DyTa26C27 (space group P2)
functional: ML-r2SCAN, quasi-harmonic to first order
mean linear thermal expansion coefficient at room temperature from r2SCAN: 5.8 10⁻⁶/K

CuGa₂AsSb₂ (space group I4̄m2)
functional: ML-r2SCAN+rVV10
average linear thermal expansion coefficient at room temperature: 7.5 10⁻⁶/K